Machine-learning estimates, not calculations

## GaAs, interstitial Co atom, q = 0, zinc-blende
ML-HSE06 results
migration barrier: 0.28 eV

## BeO [P63mc], interstitial Hf diffusion, wurtzite, charge +4
ML-predicted r2SCAN results
kinetic barrier to long-range diffusion: 2.69 eV

## ZnSe, C_Se with a neighbouring V_Se in charge state -2, zinc-blende
ML-r2SCAN results
migration barrier: 2.37 eV

## SiGe [F-43m], interstitial Co atom in charge state -1, ordered zinc-blende
surrogate r2SCAN results
migration barrier: 0.52 eV

## diamond, F_C + V_C complex with charge +1
estimated r2SCAN results
rate-limiting migration barrier: 5.61 eV

## ZrSiO4 [I41/amd], Sb in interstitial configuration [-1], zircon-type
ML-estimated HSE06 results
migration barrier: 0.57 eV

## YF3 [Pnma], Se on F moving with a neighbouring V_F [+2], orthorhombic
ML-HSE06 results
migration enthalpy: 1.54 eV

## Sc2O3, +2 state of Zr on interstitial sites, bixbyite
ML-predicted HSE06 results
migration energy: 2.2 eV

## fluorite-type CoSi2, Ta(Si) diffusing via V(Si)
estimated r2SCAN results
migration energy: 2.09 eV

## GeO2, Ga atom at an interstitial site with charge +1, rutile
ML-r2SCAN results
activation energy for migration: 0.73 eV

## YOF, Be in interstitial configuration in charge state +2, rhombohedral
ML-predicted HSE06 results
migration barrier: 1.11 eV

## cuprite Cu2O, Si_int in charge state +2
surrogate r2SCAN results
kinetic barrier to long-range diffusion: 0.7 eV

## AlAs [F-43m], migration of interstitial cobalt, zinc-blende, charge +1
ML-r2SCAN results
energy barrier for diffusion (excluding formation): 0.61 eV

## ZnO [P63mc], +3 state of interstitial Lu atoms, wurtzite
ML-estimated HSE06 results
activation energy for migration: 1.16 eV

## monoclinic HfO2, Fe_int with charge +3
ML-r2SCAN results
migration energy: 3.3 eV

## SiC [F-43m], Mn substituting C and migrating via a C vacancy in charge state -1, 3C
ML-estimated HSE06 results
energy barrier for diffusion (excluding formation): 4.89 eV

## BN [F-43m], migration of interstitial Au, zinc-blende, charge -1
ML-r2SCAN results
hopping barrier for long-range diffusion: 2.14 eV

## CaF2, Ca-site Sn with an adjacent Ca vacancy in the 0 charge state, fluorite-type
estimated r2SCAN results
migration enthalpy: 2.43 eV

## MoS2, +2 state of Ni_i, bulk 2H
surrogate HSE06 results
migration energy: 1.06 eV

## Hf0.5Zr0.5O2 in hafnia's polar orthorhombic form, with Hf and Zr in alternate (001) planes, Ta(i) in the +2 charge state
ML-estimated r2SCAN results
long-range migration barrier: 2.35 eV

## TiSi2 [Fddd], O migration by the vacancy mechanism, C54, on Ti's site, paired with a vacancy of Ti
ML-estimated r2SCAN results
energy barrier for diffusion (excluding formation): 4 eV

## GaSb [F-43m], vacancy-mediated Ni_Ga (V_Ga partner), q = +1, zinc-blende
ML-r2SCAN results
migration energy: 1.37 eV

## Ga2O3 [C2/m], interstitial Te diffusion, β-phase, charge +4
surrogate r2SCAN results
migration barrier: 1.48 eV

## TiO2, Be on the Ti site paired with a Ti vacancy in the -6 charge state, anatase
ML-estimated HSE06 results
migration barrier: 1.95 eV